Neural-network predictions for materials that may not exist.

compound  symmetry  case  method  formation energy [eV]
La₃Ag₂Ga₉  Immm  neutral v_Ag defect, silver chemical potential at its upper limit  ML-r2SCAN  0.70
ScIn₂  P6₃/mmc  neutral v_In defect, indium chemical potential at its upper limit  ML-r2SCAN  1.00
Ba₂Ti₁₃O₂₂  Cc  neutral v_O defect, oxygen chemical potential at its upper limit  ML-r2SCAN  5.89
Mn3ZnFe8F24  P42/mnm  neutral F vacancy, F-rich  ML-r²SCAN+U  5.74
CsOH·3H₂O  P2₁/c  neutral v_H defect, hydrogen chemical potential at its upper limit  ML-r2SCAN  2.43
Ba₄AsSe₂Cl  R-3m  neutral v_Cl defect, chlorine chemical potential at its upper limit  ML-r²SCAN+rVV10  4.83
Ni3AuC  Pm-3m  neutral Au vacancy, Au-rich  ML-r2SCAN  1.28
CrNb₃Te₆  P6₃22  neutral v_Cr defect, chromium chemical potential at its upper limit  ML-r2SCAN  0.82